Surrogate-model predictions

We ran ML-r2SCAN+rVV10 on Ag(001) on PtSi(210) (MnP structure) (remark: this method has passed no lab check, and failed one on pairs that react) and found that its work of separation is 1.98 J m-2. We ran ML-r2SCAN+rVV10 on a Pt3Sn (111)/MnP-structured NiSi (111) stack (remark: this method has passed no lab check, and failed one on pairs that react) and found that its work of separation is 3.12 J m-2. We ran ML-r2SCAN+rVV10 on P63/mcm Hf5Si3 (10-11)/Fd-3m MgAl2O4 (110) (remark: this method failed a lab check: work of separation) and found that its work of separation is 1.64 J m-2. We ran ML-r2SCAN+rVV10 on Pbcn Mo2C (101)/Fm-3m Pb (100) and found that its work of separation is 2.28 J m-2. When Pmmn Cu3Ge (100)/Fm-3m Ag (110) is calculated with ML-r2SCAN+rVV10, the work of separation is 2 J m-2. When Pm-3m MgAg (110)/F-43m TiNiSn (110) is calculated with ML-r2SCAN+rVV10 (remark: this method failed a lab check: work of separation), the work of separation is 2.45 J m-2. We ran ML-r2SCAN+rVV10 on I4/mmm Pr2O2Te (101)/I41/amd LuVO4 (100) and found that its work of separation is 0.72 J m-2. We ran ML-r2SCAN+rVV10 on R-3c NdAlO3 (10-11)/Pnma BaI2 (001) and found that its work of separation is 0.78 J m-2.